Machine-learning estimates, not calculations

2H-molybdenum(IV) sulfide, manganese–carbon complex (Mn$_{i}$–C$_{i}$); ML-estimated DFT-HSE06 (remark: shallow levels aren't counted); (0/-1) level relative to the valence band maximum: 1.33 eV
hafnium zirconate (HfZrO$_4$) (No. 7), vacancy–magnesium complex (V$_{Hf}$–Mg$_{Hf}$), chemically ordered alloy; ML-estimated DFT-HSE06 (remark: shallow levels aren't counted); (-1/-2) level relative to the valence band maximum: 1.54 eV
2H-aluminium nitride, tin–germanium complex (Sn$_{Al}$–Ge$_{Al}$); ML-DFT-HSE06 (remark: shallow levels aren't counted); (+2/0) level's depth below the conduction band minimum: 1.69 eV
hexagonal La2O3 (P-3m1), In on La's site next to Zr on La's site; estimated DFT-HSE06; complex binding energy for neutral defects (> 0 is attractive): 0.26 eV